Properties predicted by machine learning (not first-principles results).

compound; space group; theory; result
cesium francium oxide CsFr2O; P-1; ML-r2SCAN+rVV10; plasma frequency ωp 1.39 eV
intermetallic Ti4Nb4Mo3; C2/m; ML-r2SCAN meta-GGA; plasma frequency ωp 3.74 eV
calcium copper germanide Ca2Cu6Ge5; P1; ML-r2SCAN meta-GGA; plasma frequency ωp 4.18 eV
Ni2Pd7Sb; P4/nmm; ML-r2SCAN meta-GGA; plasma frequency ωp 3.96 eV
intermetallic Li3Rh; Fm-3m; ML-r2SCAN meta-GGA; plasma frequency ωp 5.50 eV
SbSiSr; P4/nmm; ML-r2SCAN+rVV10; plasma frequency ωp 4.07 eV
Zr2In5Te2PdRu; P4/mmm; ML-r2SCAN meta-GGA; plasma frequency ωp 3.45 eV
intermetallic ScNi6Sn6; P6/mmm; ML-r2SCAN meta-GGA; plasma frequency ωp 3.25 eV
scandium manganese technetium boride Sc2MnTc5B2; P4/mbm; ML-r2SCAN meta-GGA; plasma frequency ωp 2.89 eV
lanthanum cerium yttrium antimonide La4Ce3YSb8; P4/mmm; ML-r2SCAN meta-GGA; plasma frequency ωp 1.87 eV
intermetallic Ti2Co2Ga; P4/mbm; ML-r2SCAN meta-GGA; plasma frequency ωp 2.92 eV
yttrium scandium ruthenium silicide YScRuSi2; I-4m2; ML-r2SCAN meta-GGA; plasma frequency ωp 3.34 eV
intermetallic NiZnAl2; P42/mnm; ML-r2SCAN meta-GGA; plasma frequency ωp 4.17 eV
Bi4C2O; R-3m; ML-r2SCAN meta-GGA; plasma frequency ωp 3.50 eV
intermetallic Ca5AuZn4; P4/mmm; ML-r2SCAN meta-GGA; plasma frequency ωp 5.63 eV
actinium molybdenum arsenide Ac2Mo3As3; P-6m2; ML-r2SCAN meta-GGA; plasma frequency ωp 2.01 eV
intermetallic Mg3Cu2Pt12Au4; P4/mmm; ML-r2SCAN meta-GGA; plasma frequency ωp 4.93 eV
intermetallic Cu2Au3Ga; C2/m; ML-r2SCAN meta-GGA; plasma frequency ωp 7.02 eV
Cu2NiRh2; C2/m; ML-r2SCAN meta-GGA; plasma frequency ωp 4.25 eV
intermetallic Sc8PtSn2; C2/m; ML-r2SCAN meta-GGA; plasma frequency ωp 1.48 eV
CaBeTaPt2; I-4m2; ML-r2SCAN meta-GGA; plasma frequency ωp 3.53 eV
palladium platinum arsenide Pd3Pt2As; P1; ML-r2SCAN meta-GGA; plasma frequency ωp 3.11 eV
mercury tin germanide HgSn2Ge3; P-3m1; ML-r2SCAN, from the Fermi surface; ⟨ωp⟩ 4.61 eV
SrPdAl3; I4mm; ML-r2SCAN meta-GGA; plasma frequency ωp 5.51 eV
Sc5As2O; Pnma; ML-r2SCAN meta-GGA; plasma frequency ωp 1.69 eV
intermetallic LaRhNiSn2; P4/nmm; ML-r2SCAN meta-GGA; plasma frequency ωp 3.78 eV
La3MgB; Pm-3m; ML-r2SCAN meta-GGA; plasma frequency ωp 2.87 eV
Ag6Al5AuBaNi2; I4/mmm; ML-r2SCAN meta-GGA; plasma frequency ωp 4.89 eV
PrAlGeH; P4/nmm; ML-r2SCAN meta-GGA; plasma frequency ωp 3.76 eV
Te2Sb3; R-3c; ML-r2SCAN meta-GGA; plasma frequency ωp 4.08 eV
Na3MgTl8In2; C2/m; ML-r2SCAN meta-GGA; plasma frequency ωp 4.60 eV
intermetallic Sc2MoRu3; Cmmm; ML-r2SCAN meta-GGA; plasma frequency ωp 3.83 eV